# Predictions of a model fitted to DFT for real and hypothetical materials (not first-principles results)

With ML-HSE06 hybrid DFT, we obtain for magnesium nickel copper fluoride (MgNiCuF6) (P-31c, trigonal) an estimated E_gap of 3.81 eV.
With ML-HSE06 hybrid DFT, we obtain for MgCdS2 (Pna21) an estimated E_gap of 3.32 eV.
With ML-HSE06 hybrid DFT, we obtain for strontium scandium rhodium oxide (Sr2ScRhO5) (Cmc2_1, orthorhombic) an estimated E_gap of 2.93 eV.
Calculations on strontium aluminum arsenide (Sr3Al2As4) (C2/c, monoclinic) with ML-HSE06 hybrid DFT yield an estimated E_gap of 1.80 eV.
With ML-HSE06 hybrid DFT, we obtain for thallium silver ruthenium chloride (TlAg2RuCl6) (I2_13, cubic) an estimated E_gap of 1.55 eV.
Calculations on BiInSbO6 (P4_2nm, tetragonal) with ML-HSE06 hybrid DFT yield an estimated E_gap of 0.00 eV.
Calculations on lutetium tungsten nitride (LuWN3) (Pbcn, orthorhombic) with ML-HSE06 hybrid DFT yield an estimated E_gap of 3.08 eV.
With ML-GW (G₀W₀@HSE06), we obtain for NaCuCdGeSe4 (I-4, tetragonal) an estimated E_gap of 1.54 eV.
With ML-HSE06 hybrid DFT, we obtain for SrSc2TiS6 (P-3m1) an estimated E_gap of 1.34 eV.
With ML-DD-r²SCANH with spin-orbit coupling, we obtain for BeZnS2 (I-42d) an estimated E_gap of 4.76 eV.
With ML-HSE06 hybrid DFT, we obtain for Na2PdAs4Se6O2 (Cm, monoclinic) an estimated E_gap of 1.57 eV.
With ML-HSE06 hybrid DFT, we obtain for CuSCN (R3m) an estimated E_gap of 3.44 eV.